compound, space group, theory, result
SrCa3In4Ru4 intermetallic, No. 221, ML-DFT-r2SCAN, resistivity ρ at 300 K 43.2 μΩ·cm
Sr2YbPaO6 (strontium ytterbium protactinium oxide), No. 14, ML-DFT-r2SCAN, effective mass of electrons 47 m_0